YInGa2Se2S4 (I-4c2); ML-r2SCAN meta-GGA (remark: without LO-TO splitting); highest-frequency Γ mode without LO–TO splitting 375 cm-1
C8H10Cl4CoO6S2 (P-1, triclinic); ML-r2SCAN+rVV10 (remark: without LO-TO splitting); highest-frequency Γ mode without LO–TO splitting 3346 cm-1